Estimates, from a fitted model

Columns: ML-estimated Vickers hardness H_V [HV]; ML-estimated highest zone-center phonon frequency [cm-1]; ML-estimated Debye temperature θ_D [K]; ML-estimated Young's modulus [GPa]
TiGa0.48Si1.52 1000, 438, 617, 245
Lu4CuCd 319, 169, 196, 81
Co1.4Cr0.6FeGe 635, 278, 396, 208
CrPdCoFe (Fm-3m, cubic) 191, 260, 377, 188
Ca0.97Fe0.07Nb1.93Ti0.03Ru0.01O6 (R3) 624, 870, 479, 152
Be3Fe2Si6O18 1235, 1189, 686, 174
NbCe0.3Gd1.7 163, 179, 177, 61
SrP6 413, 534, 293, 49.8